Neural-network predictions for real and hypothetical materials (not first-principles results):

ML-DFT-r2SCAN run on Au2 Cd4 Hg2 Pd3 (Cmmm) finished: density = 12.7 g/cm³
ML-r2SCAN and r2SCAN+rVV10 run on Mg5CdS6 (C2/m) finished: reflectance below the gap = 0.157
ML-DFT-r2SCAN run on Cu24 Ge7 Pb1 (Imm2) finished: elastic constant (C12) = 106 GPa
ML-DFT-r2SCAN run on B6 Bi2 Ni21 (Fm-3m) finished: colour CIELAB (L*) = 77.8